Wherever a method is named below, the value is a machine-learned estimate of what it would give, not a calculation or measurement. Some random noise has been added.

In this work, the interface segregation energy (lowest-energy interface site minus semiconductor bulk site) for HfN on SiGe(110) with a substitutional Te atom at the interface (remark: an idealized interface) at the surrogate r2SCAN level is about -2.6 eV.
Turning to Pt3Si on SiGe(110) with Al at a site normally held by Si at the interface (remark: an idealized interface), the surrogate r2SCAN segregation energy (negative when the best interface site is more stable than a site inside the semiconductor) amounts to -1.67 eV.
If surrogate r2SCAN is used for Ag at an interstitial site at the interface that Si(111) forms with Ga (α-gallium) (remark: an idealized interface), the resulting interface segregation energy (lowest-energy interface site minus semiconductor bulk site) is about -2.50 eV.
In the case of Y on Si(111) with the F_i defect at the interface (remark: an idealized interface), the segregation energy (best interface site versus semiconductor bulk, negative values favour pile-up) from surrogate r2SCAN is -4.32 eV.
Checked the surrogate r2SCAN segregation energy (minimum dopant energy over interface sites minus its energy within the semiconductor) for As on the Si sublattice at the Pd3Pb/SiGe(001) interface (remark: an idealized interface) and got -0.9 eV.
[surrogate r2SCAN] The segregation energy (minimum dopant energy over interface sites minus its energy within the semiconductor) for an extra Mn atom between lattice sites at the boundary between Si(001) and a film of amorphous B0.9Hf0.1O1.55 (remark: an idealized interface; a learned potential made the glass) is 0.1 eV.
Note on B substituting for Si at the buried interface of Ti3Rh5 (relaxed from COD 1523696)-covered Si(110) (remark: an idealized interface): interface segregation energy (referenced to the dopant inside the semiconductor, negative if the best interface site attracts it) with surrogate r2SCAN is -0.58 eV.
Surrogate r2SCAN predicts the dopant segregation energy (positive if the dopant prefers the semiconductor interior to every interface site) for the amorphous Ta0.7La0.3O2.2/Si(001) heterointerface hosting an interstitial Au atom (remark: an idealized interface; a learned potential made the glass) to be -0.85 eV.
